Machine-learning estimates, not calculations

GaAs (100) (F-43m)/NaInS2 (10-14) (R-3m) interface
functional: ML-r2SCAN+rVV10
work of separation: 0.7 J/m²

ZrTe2 (0001) (P-3m1)/Mg (10-10) (P63/mmc) interface
functional: ML-r2SCAN+rVV10
work of separation: 0.7 J/m²

FeCo (110) (Pm-3m)/CsPbF3 (100) (Pm-3m) interface
functional: ML-r2SCAN+rVV10
remark: this method failed a lab check: work of separation
work of separation: 0.9 J/m²

Yb (100) (Fm-3m)/Ba2OTe (001) (P4/nmm) interface
functional: ML-r2SCAN+rVV10
remark: this method failed a lab check: work of separation
work of separation: 0.5 J/m²

Pm-3m LaPb3(110) on Pnma Nb2C(100)
functional: ML-r2SCAN+rVV10
work of separation: 2.8 J/m²

Fd-3m YNi2(111) on P6/mmm MgB2(10-11)
functional: ML-r2SCAN+rVV10
work of separation: 3.1 J/m²

V3Si (100) (Pm-3n)/Pt2Ge (10-11) (P-62m) interface
functional: ML-r2SCAN+rVV10
work of separation: 4.5 J/m²

Pd(001) on ZrSi(210) (FeB structure)
functional: ML-r2SCAN+rVV10
remark: this method has passed no lab check, and failed one on pairs that react
work of separation: 4.4 J/m²

Ru2Si (001) (Pnma)/VH2 (111) (Fm-3m) interface
functional: ML-r2SCAN+rVV10
work of separation: 2.9 J/m²

Sb (0001) coating on BaO-terminated BaZrO3 (001)
functional: ML-r2SCAN+rVV10
remark: this method failed a lab check: a work of adhesion's change between two substrates
work of separation: 0.3 J/m²

PtSn2 (110) (Fm-3m)/Ta2Ni (211) (I4/mcm) interface
functional: ML-r2SCAN+rVV10
work of separation: 3 J/m²

PtSn2 (111) (Fm-3m)/ZrTe2 (0001) (P-3m1) interface
functional: ML-r2SCAN+rVV10
work of separation: 0.5 J/m²